Rough figures, taken from calculations and perturbed at random

Compound, Symmetry, System, Functional, Remark, Result
α-Al2O3, R-3c, Zn on Al's site next to Zn on Al's site, approximate DFT-HSE06, -, (2-/-) thermodynamic transition level above the valence band edge 1.82 eV
HfO2, Pca21, C on O's site next to N on O's site, approximate DFT-HSE06, -, (3-/-) thermodynamic transition level above the valence band edge 3.97 eV
beta-Ga2O3, C2/m, O-site vacancy adjacent to Ca substituting for Ga, approximate DFT-HSE06, -, (-/+) thermodynamic transition level above the valence band edge 2.94 eV
ordered Hf0.5Zr0.5O2, Pc, "Si substituting for Hf adjacent to Mg substituting for Hf, compositionally ordered alloy", approximate DFT-HSE06, the host may rearrange around Mg_Hf–Si_Hf(+1); a lower state of Mg_Hf–Si_Hf(+1) may be missing; the host may rearrange around Mg_Hf–Si_Hf(0), (0/+) thermodynamic transition level above the valence band edge 0.52 eV
ZnO, -, Li substituting for Zn adjacent to Li substituting for Zn, approximate DFT-HSE06, -, (-/0) thermodynamic transition level above the valence band edge 0.38 eV
wurtzite GaN, P63mc, Sn on Ga's site next to a vacancy of Ga, approximate DFT-HSE06, -, (2-/-) thermodynamic transition level above the valence band edge 1.94 eV